Output of a DFT surrogate.

According to ML-r2SCAN+rVV10, monoclinic Ta₂Y₄CS₂O₁₉ [No. 15] has a Young's modulus of 139 GPa.

According to ML-r2SCAN meta-GGA, tetragonal Sr-Au-Ga compound Sr₂Au₅Ga₃ [No. 115] has an elastic modulus c13 of 70 GPa.